Machine-learning estimates for materials that may not exist (not calculations)

crystal, space group, case, method, remark, result
a-Co₅₀Fe₂₁Si₁₅B₁₄, -, -, ML-DFT-r2SCAN, a learned potential made the glass, dens. 7.52 g/cm³
Cu(001)/VB(101) (CrB type) interface, -, -, ML-r2SCAN+rVV10, this method failed a lab check, reversible work per unit area to separate the interface into two free surfaces 3.66 J m-2
Nb8Ge2O23, P31c, -, ML-DFT-HSE06, -, formation enthalpy -2.51 eV atom⁻¹
SrAl₂S₄, "Fddd, orthorhombic", "neutral aluminum monovacancy (V(Al)), Al-rich growth conditions", ML-DFT-r2SCAN, -, formation energy 6.34 eV
SiO₂(101) [P4₁2₁2] grown on cubic Ca₃BiN(110), -, -, ML-r2SCAN+rVV10 with HSE06 band edges, -, E_v(SiO₂) - E_v(Ca₃BiN) -5.13 eV
fcc Ag, -, dilute Pd dopant, ML-DFT-r2SCAN, -, solution energy referenced to the solute's elemental chemical potential -0.22 eV
Mg₄CoO₅, "P-1, triclinic", -, ML-r2SCAN+U, -, bulk modulus 170 GPa
"interface of CaHf₀.₅Ti₀.₅O₃ with Ca₀.₅Pb₀.₅SnO₃, strained to SrTiO₃ (001)", -, -, an ML model of a dielectric-dependent hybrid + spin-orbit coupling, this method failed a lab check, E_v(CaHf₀.₅Ti₀.₅O₃) - E_v(Ca₀.₅Pb₀.₅SnO₃) -1.09 eV
LuNbO₄, "P2/c, monoclinic", "(1 1 -1) surface, from the bulk band edges", ML-DFT-HSE06, -, IP 8.28 eV
Ho₃PON₄, "I4/mcm, tetragonal", (1 0 2) surface, ML-DFT-r2SCAN, 4f levels left out, IP 4.30 eV
a-SiO₂/a-HfO₂ heterostructure with a ternary oxide interlayer of 50 cation% Tb and 50 cation% Sm, -, -, ML-DFT-r2SCAN, a learned potential made the glass; this method failed a lab check; the HfO2 is largely crystalline, ΔV_T -0.461 V
LaHO, "F-43m, cubic", (3 3 1) surface, ML-DFT-r2SCAN, -, E_surf 0.82 J m-2